Estimated by a model fitted to DFT

When Cr at an interstitial site paired with H at an interstitial site in orthorhombic HfO2 (hafnium(IV) oxide) (Pca21) is calculated with surrogate HSE06, the binding energy of the complex (positive means attraction) for (Cr_i–H_i)^+5 from Cr_i^+4 + H_i^+1 is -0.47 eV. We ran ML-predicted HSE06 on an As-on-O substitution paired with an Al vacancy defect in θ-aluminum(III) oxide (C2/m) and found that its binding energy of the complex (positive means attraction) for EF at the VBM is 7.7 eV. When a Be-on-Hf substitution paired with a C-on-Hf substitution in monoclinic HfZrO4 (hafnium zirconate) (Pc) (an ordered alloy) is calculated with ML-HSE06, the binding energy of the complex (positive means attraction) for neutral defects is 1.5 eV. We ran estimated HSE06 on C at an interstitial site paired with the Ga self-interstitial in GaN (gallium mononitride) and found that its binding energy of the complex (positive means attraction) for neutral defects is 2.78 eV.